| Formula | Space group | Case | Method | Total energy change on exchanging the positions of two nearby atoms [eV] |
|---|---|---|---|---|
| Ca2NdGe2 | I4/mmm, No. 139 | Ca–Ge antisite pair, charge: 0 | ML-r²SCAN | 3.3 |
| La3YP4Pt4O4 | P-31c | La and P on each other's sites, charge: 0 | ML-r²SCAN | 5.3 |
| Ca2Au2Hg | P4/mbm | Hg and Au on each other's sites, charge: 0 | ML-r²SCAN | 0.4 |
| Ni2CaGe | R-3m, No. 166 | Ni–Ge antisite pair, charge: 0 | ML-r²SCAN | 1.3 |
| O2Al9 | P21/c | Al and O on each other's sites, charge: 0 | ML-r²SCAN | 2.9 |
| Ir3Ba5 | P6_3/mcm, No. 193 | Ir–Ba antisite pair, charge: 0 | ML-r2SCAN+rVV10 | 3.8 |
| Cu2Y3Si3 | Cmcm, No. 63 | Cu–Si antisite pair, charge: 0 | ML-r²SCAN | 1.0 |
| InSiNiS | P4_2/mmc, No. 131 | In–Ni antisite pair, charge: 0 | ML-r²SCAN | 2.6 |
| Cr2Ce5S12 | C2/m, No. 12 | Cr–Ce antisite pair, charge: 0 | ML-r²SCAN | 2.1 |
| SnMg3 | I-4m2, No. 119 | Sn–Mg antisite pair, charge: 0 | ML-r²SCAN | 0.6 |
| PdNi3As6 | R-3m, No. 166 | Pd–As antisite pair, charge: 0 | ML-r²SCAN | 1.8 |
| Ca6TeSe2SO2 | C2/c | Se and Ca on each other's sites, charge: 0 | ML-r2SCAN+rVV10 | 7.3 |
| ordered Hf0.4Zr0.6 | Cmce, No. 64 | Zr–Hf antisite pair, charge: 0 | ML-r²SCAN | 0.2 |
| Y3TaAl3O12 | P21 | Ta and Y on each other's sites, charge: 0 | ML-r²SCAN | 1.6 |
| Cs2Bi2Sb2SeS6 | P-1 | Bi and Sb on each other's sites, charge: 0 | ML-r2SCAN+rVV10 | 0.0 |
| Sr7CdO8 | Fm-3m | Sr and Cd on each other's sites, charge: 0 | ML-r²SCAN | 0.1 |
| Zn2Sc | Imma, No. 74 | Zn–Sc antisite pair, charge: 0 | ML-r²SCAN | 2.2 |
| PuNaSeS | R3m, No. 160 | S–Se antisite pair, charge: 0 | ML-r2SCAN+rVV10 | 0.0 |
| UWO5 | P2221 | W and U on each other's sites, charge: 0 | ML-r2SCAN+U | 1.9 |
| Fe2Ga | Pnma | Ga and Fe on each other's sites, charge: 0 | ML-r²SCAN | 0.7 |
| SrCu2S2 | I41/amd | Cu and Sr on each other's sites, charge: 0 | ML-r2SCAN+rVV10 | 2.3 |
| ZrAgGa | Pnma | Ga and Ag on each other's sites, charge: 0 | ML-r²SCAN | 0.3 |
| Ga2P3N7 | P2_12_12, No. 18 | P–Ga antisite pair, charge: 0 | ML-r²SCAN | 1.9 |
| Au2BaSb2 | I4/mmm, No. 139 | Au–Sb antisite pair, charge: 0 | ML-r²SCAN | 1.0 |
| FrHF2 | I4/mcm, No. 140 | H–Fr antisite pair, charge: 0 | ML-r²SCAN | 3.6 |
| NiHgSe2 | I2_12_12_1, No. 24 | Se–Ni antisite pair, charge: 0 | ML-r²SCAN | 2.5 |
| Mn2Ba3S7 | Cmc2_1, No. 36 | Mn–Ba antisite pair, charge: 0 | ML-r2SCAN+U | 3.1 |
| SnPaRb2Te4 | P2/m, No. 10 | Pa–Te antisite pair, charge: 0 | ML-r²SCAN | 4.3 |
| Ti3CP | Cmcm, No. 63 | Ti–C antisite pair, charge: 0 | ML-r²SCAN | 7.6 |
| BaCu2F8 | I-4 | Ba and Cu on each other's sites, charge: 0 | ML-r²SCAN | 3.4 |
| SnPb3Se4 | P4/mmm, No. 123 | Pb–Sn antisite pair, charge: 0 | ML-r2SCAN+rVV10 | -0.1 |
| SnZrPb2O6 | P4mm, No. 99 | Sn–Zr antisite pair, charge: 0 | ML-r²SCAN | 0.0 |